Estimates, from a fitted model

For each compound: ML-estimated formation enthalpy [eV/atom]; ML-estimated bulk modulus K [GPa]
KPS2F2, -1.75 13
Cs6Ho21Te34Br, -1.59 29
HfC0.93As0.07, -1.07 230
Ga3Re, -0.17 120
Ta5C3, -0.71 290
FeIO, -1.05 35
V3F, -1.09 170
C4O3, -0.37 10
TlSiF7, -2.70 35
KScV2Se7, -1.05 22
Ba6Ge4Te9S, -1.25 29
Nd0.25Y0.75CoO2.992, -2.63 200
Mg7V2H8O16, -2.26 80
V0.873Ru0.097Sb2, -0.17 90
ZnSn2S3, -0.61 34
Ta0.985O0.3S1.7, -1.37 63
SmHTe, -1.30 71
SrBi2, -0.67 40
Zr4Mn2Ga6Co5, -0.52 140
CoInO3, -1.56 200
K3Cu3GeF13, -2.48 39
MnRh2, -0.23 180
GaCu, -0.13 110
Cu1.92O0.78N0.288P0.012, -0.32 100
Ni13Ge4, -0.28 190
TaBe13, -0.14 140
LiNa2IS, -1.41 25
Al4O, -0.82 90
Se5Si3, -0.54 17
Na3CaGd3SiS9, -1.90 46
RbAuI4, -0.63 12
Na2MnSe2, -1.14 29